Machine-learning estimates, not calculations

The K_Mo-O_S pair in bulk 2H-MoS2 was studied in ML-estimated HSE06, where its pair binding energy (K_Mo(0) + O_S(0) → K_Mo–O_S(0)) equals 1.37 eV.
A complex of a S_O substitution and yttrium in place of one hafnium atom in monoclinic HfO2 was studied in ML-estimated HSE06, where its complex binding energy for total charge +1 equals 0.74 eV.
Nb replacing a Ga atom next to a C interstitial in zinc-blende GaAs was studied in estimated HSE06, where its complex binding energy, Nb_Ga(+2) + C_i(0) → Nb_Ga–C_i(+2) equals 0.55 eV.
Within ML-HSE06, W substituting for Si next to Y substituting for Si in zircon-type HfSiO4 is found to have a binding energy evaluated at the conduction band's bottom of -0.93 eV.
An extra, interstitial H atom next to a Ni_i interstitial in diamond cubic Si [Fd-3m] was studied in ML-estimated HSE06, where its association energy for H_i(+1) + Ni_i(0) → H_i–Ni_i(+1) equals 0.26 eV.
Within surrogate HSE06, the first-neighbour pair formed by the Sn_In substitutional defect and substitutional Be on the In site in InGaZnO4 [P2/m] (an ordered alloy) is found to have an energy released by the reaction Be_In(0) + Sn_In(+1) → Be_In–Sn_In(+1) of 0.05 eV.
The nearest-neighbour pair of substitutional Ni on the Si site and Ru at a site normally held by Si in β-SiC was studied in ML-predicted HSE06, where its fixed-charge binding energy (q = 0) equals 1.12 eV.
Within ML-predicted HSE06, the Ni_Al-Sn_Al complex in α-Al2O3 is found to have a binding energy (positive if they attract) (Ni_Al(0) + Sn_Al(+1) → Ni_Al–Sn_Al(+1)) of 0.05 eV.
The first-neighbour pair formed by one Na atom in an interstitial position and an interstitial Na atom in alpha-quartz SiO2 [P3221] was studied in estimated HSE06, where its binding energy (positive if they attract) (Fermi level at the valence band's top) equals -1.08 eV.
Within ML-estimated HSE06, the 1NN complex of a single S atom replacing N with P at a site normally held by B in bulk hexagonal BN is found to have a pair binding energy (P_B(+2) + S_N(+1) → P_B–S_N(+3)) of -2.15 eV.
Within ML-estimated HSE06, substitutional C on the Ge site in the first coordination shell of Ba substituting for Ge in Ge-I is found to have a neutral binding energy of 1.29 eV.
Within estimated HSE06, As on N's site next to Be on Al's site in wurtzite AlN is found to have an energy gain upon As_N(+1) + Be_Al(0) → As_N–Be_Al(+1) of 2.21 eV.
Within estimated HSE06, a complex of the Ga_O substitutional defect and one In atom in place of a host Y atom at nearest-neighbour separation in cubic Y2O3 [Ia-3] is found to have a binding energy (positive if they attract) (Ga_O(+1) + In_Y(0) → Ga_O–In_Y(+1)) of 1.12 eV.
Within surrogate HSE06, N at a site normally held by O as a nearest neighbour of a vacancy left by a missing Hf atom in HfZrO4 [Pc] (an ordered alloy) is found to have a binding energy (attraction positive) for N_O(+3) + v_Hf(0) → N_O–v_Hf(+3) of 5.52 eV.
The nearest-neighbour configuration of one Ga atom in place of a host Zr atom and the O_i defect in monoclinic ZrO2 was studied in surrogate HSE06, where its binding energy of the complex formed via Ga_Zr(-1) + O_i(0) → Ga_Zr–O_i(-1) equals 0.44 eV.
Within estimated HSE06, the 1NN complex of Mo at a site normally held by In with Ta at a site normally held by In in bixbyite In2O3 [Ia-3] is found to have a binding energy of the pair in charge state +4 of -1.23 eV.